1. YTa₂P₄W₂ (I4̄m2, #119): ML-r²SCAN plasma frequency 3.23 eV